Machine-learning estimates, not calculations

α-Al2O3, nearest-neighbor pair of lithium replacing an aluminum atom and calcium in place of one aluminum atom | ML-estimated HSE06 | binding energy (positive if they attract) (Ca_Al(+1) + Li_Al(+1) → Ca_Al–Li_Al(+2)) 1.16 eV
hexagonal GaN, Re on Ga's site next to interstitial Ga | ML-HSE06 | binding energy for all-neutral constituents 2.62 eV
monoclinic HfO2, Zr on Hf's site next to interstitial Mn | ML-predicted HSE06 | binding energy (positive if they attract) (Fermi level at the conduction band's bottom) 0.08 eV
rock-salt MgO, N at an interstitial site immediately neighbouring Ga on the O sublattice | estimated HSE06 | defect-pair binding energy for Ga_O(+3) + N_i(+1) → Ga_O–N_i(+4) 1.64 eV
β-Ga2O3, complex of a Si_Ga substitution and a Cr_i interstitial | ML-HSE06 | energy gain upon Si_Ga(+1) + Cr_i(+3) → Si_Ga–Cr_i(+4) -1.03 eV
zinc-blende BN, Si on the B sublattice directly beside substitutional Cl on the N site | estimated HSE06 | defect-pair binding energy for Cl_N(0) + Si_B(+1) → Cl_N–Si_B(+1) 1.58 eV
silicon, O_i defect paired with one K atom in an interstitial position at nearest-neighbour distance | ML-estimated HSE06 | binding energy for K_i(+1) + O_i(0) → K_i–O_i(+1) 0.38 eV
zinc-blende InP in F-43m, Zn on the In sublattice and an interstitial Ni atom side by side | ML-predicted HSE06 | binding energy (positive if they attract) (between neutral defects) 1.03 eV
4H-SiC, one Te atom in place of a host Si atom in the first coordination shell of B on the Si sublattice | ML-estimated HSE06 | complex binding energy for total charge 0 0.75 eV
zincite (ZnO), Mg_Zn-N_O complex | ML-predicted HSE06 | binding energy (positive if they attract) (Mg_Zn(0) + N_O(0) → Mg_Zn–N_O(0)) 0.01 eV
rutile TiO2, substitutional carbon on the oxygen sublattice next to the titanium vacancy | surrogate HSE06 | binding energy (positive if they attract) (C_O(+6) + v_Ti(-2) → C_O–v_Ti(+4)) 3.46 eV
3C-GaP, Si-on-Ga substitution paired with La occupying one Ga site at nearest-neighbour distance | ML-predicted HSE06 | association energy for La_Ga(0) + Si_Ga(+1) → La_Ga–Si_Ga(+1) 0.16 eV
bixbyite In2O3 in Ia-3, 1NN complex of the Mo-on-In substitution with a single Ca atom replacing In | surrogate HSE06 | complex binding energy with E_F at the conduction band's bottom 0.68 eV
hexagonal La2O3, complex of a N_O substitution and P at a La site | estimated HSE06 | charge-neutral pair binding energy 1.82 eV
bulk 2H-WS2, nearest-neighbour pair of one F atom in place of a host S atom and one F atom in place of a host S atom | ML-HSE06 | binding energy (positive if they attract) (Fermi level at mid-gap) 0.83 eV
hafnon, HfSiO4, single Mg atom replacing Hf in the first coordination shell of the Ag_Hf substitutional defect | estimated HSE06 | pair binding energy at total charge -3 -0.1 eV
zinc-blende ZnSe in F-43m, Be_Zn-Cu_Zn complex | ML-HSE06 | pair binding energy for a Fermi level at the conduction band's bottom 0.06 eV
bixbyite Sc2O3, first-neighbour pair formed by substitutional F on the O site and an extra Ni atom between lattice sites | ML-HSE06 | fixed-charge binding energy (q = -2) 0.9 eV
β-Si3N4 in P63/m, P at a Si site beside a N atom occupying a Si site | ML-estimated HSE06 | neutral-state association energy 3.66 eV
2H-WSe2 in P63/mmc, Re at a W site paired with Ti substituting for W | ML-predicted HSE06 | energy lowering upon pairing, Re_W(+1) + Ti_W(-2) → Re_W–Ti_W(-1) 0.81 eV
HfZrO4 in Pc, C on O's site next to Re on Hf's site, an ordered alloy | estimated HSE06 | E_B (neutral) 2.84 eV
diamond-cubic Ge, Zn_Ge-C_i complex | estimated HSE06 | binding energy with pair and constituents neutral 1.55 eV
orthorhombic Si2N2O, Sr substituting for Si paired with a missing O atom | ML-estimated HSE06 | energy released by the reaction Sr_Si(0) + v_O(+1) → Sr_Si–v_O(+1) 4.48 eV
zinc-blende GaAs, I on the As site next to a Nb atom occupying a Ga site | ML-HSE06 | binding energy (positive if they attract) (I_As(0) + Nb_Ga(0) → I_As–Nb_Ga(0)) 0.64 eV
monoclinic ZrO2, Cu occupying one Zr site paired with one C atom in place of a host O atom at nearest-neighbour distance | surrogate HSE06 | binding energy with pair and constituents neutral 6.9 eV
bixbyite Y2O3, Zn on Y's site next to interstitial H | ML-estimated HSE06 | energy released by the reaction Zn_Y(0) + H_i(+1) → Zn_Y–H_i(+1) 0.63 eV
wurtzite AlN in P63mc, nearest-neighbour pair of one Y atom in place of a host Al atom and Sc on the Al sublattice | ML-estimated HSE06 | binding energy of the -1 complex 0.06 eV
SiGe, ordered as zinc blende (the real alloy is random), V_Ge-N_i pair | surrogate HSE06 | binding energy for all-neutral constituents 2.61 eV
zinc-blende ZnTe, P on Zn's site next to interstitial F | surrogate HSE06 | association energy for P_Zn(+1) + F_i(-1) → P_Zn–F_i(0) 0.67 eV
cuprite (Cu2O), vacancy of O next to interstitial Be | surrogate HSE06 | pair binding energy (v_O(0) + Be_i(+1) → v_O–Be_i(+1)) 0.4 eV
tetragonal SrTiO3, Sn_Sr substitutional defect and one N atom in place of a host O atom side by side | estimated HSE06 | complex binding energy with E_F at mid-gap 0.49 eV
tetragonal rutile SnO2, complex of a magnesium atom occupying a tin site and interstitial hydrogen | ML-HSE06 | binding energy (positive if they attract) (Fermi level at the valence band's top) 0.38 eV